Predictions of a model fitted to DFT for known or invented materials (not calculations):

Task: estimate the ML-r2SCAN+rVV10 result for the osmium (0001)/Sr-terminated strontium zirconate (010) interface (remark: this method failed a lab check).
Answer: work of separation 1.0 J/m²

Q: What does an ML model of a dielectric-dependent hybrid + SOC give for strontium zirconate/Ba$_{0.5}$Ca$_{0.5}$SnO$_{3}$, coherently strained to (001)-oriented Ba$_{0.5}$Sr$_{0.5}$Zr$_{0.75}$Sn$_{0.25}$O$_{3}$ (remark: this method failed a lab check)?
A: The hole barrier from the first layer into the second is 0.1 eV.